# Predictions of a model fitted to DFT for real and hypothetical materials (not first-principles results)

Pm-3m CuAu3(111) on I-42d AgInS2(101), fit 4 by ML-r2SCAN+rVV10 (remark: this method failed a lab check) → W_sep 1.18 J/m²
I4/mmm Sr2ZnN2(001) on R-3m BaGeF6(11-20) by ML-r2SCAN+rVV10 (remark: this method failed a lab check) → W_sep 0.49 J/m²
orthorhombic Pd2B(101)/cubic YPt3(100) interface by ML-r2SCAN+rVV10 (remark: this method failed a lab check) → W_sep 3.63 J/m²
monoclinic MoO2(10-1)/B2 VTc(100) interface by ML-r2SCAN+rVV10 (remark: this method failed a lab check) → W_sep 3.94 J/m²
orthorhombic InBr(010)/tetragonal NbP(101) interface by ML-r2SCAN+rVV10 (remark: this method failed a lab check) → W_sep 1.13 J/m²
cubic PbTe(100)/hexagonal Ti5Si3(10-10) interface by ML-r2SCAN+rVV10 (remark: this method failed a lab check) → W_sep 2.27 J/m²
hexagonal MoC(10-10)/cubic MgAu(100) interface by ML-r2SCAN+rVV10 (remark: this method failed a lab check) → W_sep 2.73 J/m²
cubic Nb3Pt(100)/cubic Si(100) interface, fit 3 by ML-r2SCAN+rVV10 (remark: this method failed a lab check) → W_sep 3.88 J/m²
trigonal Ce2N2Se(01-11)/tetragonal ZrO2(001) interface by ML-r2SCAN+rVV10 (remark: this method failed a lab check) → W_sep 1.33 J/m²
cubic Ti2C(100)/tetragonal AlInAs2(100) [zincblende (110)] interface by ML-r2SCAN+rVV10 (remark: this method failed a lab check) → W_sep 1.85 J/m²
monoclinic Ta2Se3(10-1)/Td-TaIrTe4(001) interface by ML-r2SCAN+rVV10 (remark: this method failed a lab check) → W_sep 0.31 J/m²
MAX-phase V2GaC(0001)/spinel MgIn2S4(100) interface by ML-r2SCAN+rVV10 (remark: this method failed a lab check) → W_sep 2.99 J/m²